| Compound | Symmetry | System | Functional | Remark | Result |
|---|---|---|---|---|---|
| ZnCoO(PO₄) | C2/c | - | ML-r2SCAN+U | without LO-TO splitting | maximum zone-center phonon frequency (no LO-TO splitting) 1076 cm⁻¹ |
| intermetallic Mg₂PtSn | P6₃/mmc | - | ML-DFT-PBEsol | - | K0 90 GPa |
| amorphous Zn₀.₅₁Al₀.₃₉In₀.₁O₁.₂₄₅ | - | - | ML-DFT-r2SCAN | a learned potential made the glass | zero-frequency dielectric constant 11.0 |
| Mg₂GeSiAs₄ | I4̄ | 300 K | ML-DFT-r2SCAN | - | isotopically pure lattice thermal conductivity 17.4 W m⁻¹ K⁻¹ |
| aluminum phosphide | F4̄3m | chlorine substitutional on phosphorus | ML-r2SCAN+rVV10 with HSE06 band edges | further charges may be stable | (0/+) charge transition level above the VBM 2.00 eV |
| Rb₃Na₂NbGeTeS₆ | P1̄ | - | ML-r2SCAN+rVV10 | - | formation energy per atom -1.19 eV/atom |
| LiScO2 | P41212 | (001) surface | ML-DFT-r2SCAN | - | surface energy σ 1.14 J/m² |
| Fe3Ge | Cmcm | (010) surface | ML-DFT-r2SCAN | - | workfunction 4.54 eV |
| HfB₂ on GaAs(001) | - | - | ML-DFT-r2SCAN | - | interfacial energy σ 1.80 J/m² |
| lithium neodymium molybdenum oxide (Li₂Nd₃Mo₅O₁₅) | Cmc2₁ | - | ML-r2SCAN+U+rVV10 | 4f levels left out | estimated band-gap energy 1.14 eV |
| tantalum oxyphosphate | Imm2 | - | ML-DFT-r2SCAN | - | hole mass 2.53 m0 |
| Ba3Hf2O7 | Cmc21 | (100) surface | an ML model of the study of adsorption in HSE06 (starting from r2SCAN's structures) | - | F adsorption energy (HSE06) 0.76 eV |
| Pbca ZnAs(001) on P63mc ZnO(10-10) | - | - | ML-r2SCAN+rVV10 with HSE06 band edges | - | valence band offset ΔEv (positive if lower in the substrate) 2.26 eV |
| palladium ruthenium germanide (Pd₉Ru₂Ge) | P4/mmm | - | ML-DFT-r2SCAN | - | αV/3 at 300 K 12.3 ×10⁻⁶ K⁻¹ |
| interface of β-(AlₓGa₁₋ₓ)₂O₃ (x = 0.375) with β-(AlₓGa₁₋ₓ)₂O₃ (x = 0.625) on a (001) β-Al₀.₂₅In₀.₂₅Ga₁.₅O₃ substrate | - | - | an ML model of a dielectric-dependent hybrid + spin-orbit coupling | this method failed a lab check | valence band offset ΔEv (positive if lower in the second layer) 0.15 eV |
| amorphous Ta₀.₃₄La₀.₃₁Y₀.₂Si₀.₁₅O₁.₉₁₅ | - | - | ML-DFT-r2SCAN | a learned potential made the glass | estimated bandgap with tail states 4.11 eV |
| indium aluminum antimonide (In₂AlSb₃) | I4̄m2 | magnesium substitutional on indium | ML-r2SCAN+rVV10 with HSE06 band edges | further charges may be stable | (-/0) charge transition level above the VBM 0.02 eV |
| amorphous Al1O1.09Sb0.27 on monolayer MoSe2 | - | - | ML-r2SCAN with hybrid band edges | a learned potential made the glass; this method failed a lab check | conduction band offset ΔEc (positive if lower in the semiconductor) 1.35 eV |
| tin selenide | Fm3̄m | (100) face | ML-RPBE | - | energy of nitrogen adsorption with the revised Perdew–Burke–Ernzerhof (RPBE) functional 2.31 eV |
| Zn2AlO2N | Cmc21 | Pm on Zn's site | ML-r2SCAN with HSE06 band edges | further charges may be stable; 4f levels left out | (0/+) charge transition level above the VBM 3.27 eV |
| interface of Zn₀.₁₈₇₅Mg₀.₈₁₂₅Se₀.₆₂₅Te₀.₃₇₅ with In₀.₆₈₇₅Ga₀.₃₁₂₅P₀.₅Sb₀.₅ on a (001) Al₀.₈₁₂₅Ga₀.₁₈₇₅Sb substrate | - | - | ML-HSE06 + spin-orbit coupling | this method failed a lab check | conduction band offset ΔEc (positive if lower in the first layer) -0.81 eV |
| intermetallic CaIr₆Ga₂ | Cmcm | (001) face | ML-DFT-r2SCAN | - | surface energy σ 1.68 J/m² |
| lutetium gallium oxide (LuGa₃O₆) | Pna2₁ | - | ML-DFT-r2SCAN | - | formation energy per atom -2.53 eV/atom |
| C₇Al₃ | C2/m | (101) face | ML-RPBE | - | energy of oxygen adsorption with the revised Perdew–Burke–Ernzerhof (RPBE) functional -0.61 eV |
| amorphous As₁₄Ge₁₀Pb₇₆ | - | - | ML-r2SCAN+rVV10 | a learned potential made the glass | formation energy per atom (E_form) 0.03 eV/atom |
| intermetallic Ga₅Mn₃ | Pbam | neutral vacancy on the manganese sublattice, Mn-rich limit | ML-DFT-r2SCAN | - | energy of formation 0.68 eV |
| ScIr on AlN(0001) | - | - | ML-r2SCAN with HSE06 band edges | this method failed a lab check | Schottky barrier height for electrons 2.46 eV |
| amorphous B₁₃Co₁₅Ni₇₂ | - | - | ML-DFT-r2SCAN | a learned potential made the glass | formation energy per atom (E_form) 0.04 eV/atom |
| Ho₂Sb₃O₉H₃ | Pnma | - | ML-DFT-r2SCAN | - | ion-clamped dielectric constant (r²SCAN) 4.16 |
| Fm3̄m HoTe(100) on a Cc Ga₂Se₃(010) substrate | - | - | ML-r2SCAN+rVV10 with HSE06 band edges | this method failed a lab check; 4f levels left out | Schottky barrier height for electrons 0.58 eV |
| Cd2Zr3O8 | C2/m | (31-1) surface, from the bulk band edges | ML-DFT-r2SCAN | - | VBM depth below vacuum 7.02 eV |
| potassium indium oxide (KInO) | C2/m | (001) face | ML-r2SCAN+U+rVV10 | - | VBM depth below vacuum 3.08 eV |